Surrogate-model predictions

ML-estimated HSE06 gives La substituting for Zr complexed with an interstitial Cr atom in HfZrO₄ (Pc) (chemically ordered alloy) (remark: shallow levels aren't counted) a charge-state transition level (0/+) referenced to the VBM of 3.06 eV.

ML-HSE06 gives a C monovacancy complexed with an interstitial Co atom in β-SiC (remark: shallow levels aren't counted) a charge-state transition level (2+/3+) referenced to the VBM of 0.47 eV.

ML-predicted HSE06 gives Si substituting for O complexed with Ti substituting for Ga in monoclinic Ga₂O₃ (remark: shallow levels aren't counted) a charge-state transition level (+/3+) referenced to the VBM of 2.1 eV.

ML-HSE06 gives Zn substituting for Si complexed with a Zr monovacancy in ZrSiO₄ (I4₁/amd) (remark: shallow levels aren't counted) a charge-state transition level (4−/3−) referenced to the VBM of 2.4 eV.

surrogate HSE06 predicts that I substituting for N complexed with Na substituting for Al in AlN (remark: shallow levels aren't counted) has a charge-state transition level (0/+) referenced to the VBM of 1.04 eV.

surrogate HSE06 gives Fe substituting for Al complexed with Ti substituting for Al in corundum (Al₂O₃) (remark: shallow levels aren't counted) a charge-state transition level (−/0) referenced to the VBM of 4.55 eV.

surrogate HSE06 predicts that an interstitial C atom complexed with an interstitial Cr atom in c-BN (remark: shallow levels aren't counted) has a charge-state transition level (0/+) referenced to the VBM of 2.93 eV.

ML-predicted HSE06 predicts that Zr substituting for Ge complexed with a Ge monovacancy in rutile GeO₂ (remark: shallow levels aren't counted) has a charge-state transition level (3−/2−) referenced to the VBM of 1.84 eV.

surrogate HSE06 predicts that Fe on Zr's site next to N on O's site in monoclinic ZrO2 (P21/c) (remark: shallow levels aren't counted) has a charge-state transition level (2−/+) referenced to the VBM of 2.31 eV.

surrogate HSE06 predicts that Mn substituting for Si complexed with Ta substituting for Si in zircon-type HfSiO₄ (remark: shallow levels aren't counted) has a charge-state transition level (−/0) referenced to the VBM of 3.76 eV.

surrogate HSE06 predicts that Zn substituting for Ga complexed with an interstitial Cu atom in GaN (remark: shallow levels aren't counted) has a charge-state transition level (0/+) referenced to the VBM of 1.21 eV.

surrogate HSE06 predicts that a Zn monovacancy complexed with an interstitial vanadium atom in ZnO (remark: shallow levels aren't counted) has a charge-state transition level (0/+) referenced to the VBM of 2.27 eV.

ML-estimated HSE06 predicts that Ag substituting for W complexed with In substituting for W in tungstenite (WS₂) (P6₃/mmc) (remark: shallow levels aren't counted) has a charge-state transition level (2−/−) referenced to the VBM of 0.62 eV.

ML-estimated HSE06 gives Ga substituting for Ca complexed with an interstitial Mn atom in α-CaF₂ (remark: shallow levels aren't counted) a charge-state transition level (3+/4+) referenced to the VBM of 2.31 eV.

estimated HSE06 predicts that Ag substituting for Ge complexed with Mg substituting for Si in zinc-blende SiGe (chemically ordered alloy) (remark: shallow levels aren't counted) has a charge-state transition level (2−/−) referenced to the VBM of 0.75 eV.

ML-predicted HSE06 gives Be substituting for In complexed with Mo substituting for In in cubic In₂O₃ (remark: shallow levels aren't counted) a charge-state transition level (+/2+) referenced to the VBM of 2.06 eV.

ML-predicted HSE06 predicts that C on O's site next to Mo on Sc's site in cubic Sc2O3 (Ia-3) (remark: shallow levels aren't counted) has a charge-state transition level (+/2+) referenced to the VBM of 2.67 eV.

ML-predicted HSE06 gives interstitial H next to interstitial Mn in CuAu-I ordered InGaAs2 (P-4m2) (an ordered alloy) (remark: shallow levels aren't counted) a charge-state transition level (+/2+) referenced to the VBM of 0.22 eV.

surrogate HSE06 gives N substituting for O complexed with an O monovacancy in polar orthorhombic HfO₂ (Pca2₁) (remark: shallow levels aren't counted) a charge-state transition level (5+/7+) referenced to the VBM of 0.78 eV.

surrogate HSE06 predicts that a substitutional Ag atom complexed with an interstitial N atom in Si (remark: shallow levels aren't counted) has a charge-state transition level (−/0) referenced to the VBM of 0.78 eV.

ML-predicted HSE06 gives Lu substituting for Mo complexed with Nb substituting for Mo in 2H-MoS₂ (P6₃/mmc) (remark: shallow levels aren't counted) a charge-state transition level (2−/−) referenced to the VBM of 0.4 eV.

ML-HSE06 predicts that N substituting for O complexed with an interstitial Co atom in cuprite Cu₂O (remark: shallow levels aren't counted) has a charge-state transition level (+/2+) referenced to the VBM of 0.04 eV.

ML-predicted HSE06 gives Cu on Ga's site next to Mg on Ga's site in zinc-blende GaAs (F-43m) (remark: shallow levels aren't counted) a charge-state transition level (−/0) referenced to the VBM of 0.09 eV.

ML-HSE06 gives In on W's site next to Ta on W's site in 2H-WSe2 (P63/mmc) (remark: shallow levels aren't counted) a charge-state transition level (3−/2−) referenced to the VBM of 1 eV.

ML-predicted HSE06 gives a Se monovacancy complexed with interstitial Zn in ZnSe (remark: shallow levels aren't counted) a charge-state transition level (2+/4+) referenced to the VBM of 0.15 eV.